Estimates from a network trained on simulations for real and hypothetical materials (not simulated directly):

ML-r2SCAN+rVV10 run on Ca3MgCd2Te6 in P-1 finished: hole mass = 0.69 m_e
ML-DFT (r2SCAN) run on RbAl2H3S5 in Pmmn finished: hole mass = 2.63 m_e
ML-r2SCAN+rVV10 run on Th5I2Br3N5 in C2/c finished: hole mass = 1.76 m_e
ML-r2SCAN+rVV10 run on SrMgAsI in R-3m finished: hole mass = 1.47 m_e
ML-r2SCAN+rVV10 run on K6Gd2H3Br3Cl6 in R3 finished: hole mass = 18.2 m_e
ML-DFT (r2SCAN) run on Rb2Na2PuO4 in C2/m finished: hole mass = 20.3 m_e
ML-r2SCAN+rVV10 run on AgCu2TaSe4 in P-42m finished: hole mass = 0.77 m_e
ML-HSE06 with spin-orbit coupling where it matters, averaged at 300 K, over all directions run on Zn3CdPt2O8 in R-3m, carriers: holes finished: mean hole mass in HSE06 = 2.17 mₑ
ML-r2SCAN+rVV10 run on H7C8NO in R3m finished: hole mass = 5.9 m_e
ML-r2SCAN+rVV10 run on Ca4Bi2Al8Te13 in I-4 finished: hole mass = 2.15 m_e
ML-r2SCAN+U run on Mg5PtO6 in C2/m finished: hole mass = 2.25 m_e
ML-DFT (r2SCAN) run on CuInO2 in P6_3/mmc finished: hole mass = 2.73 m_e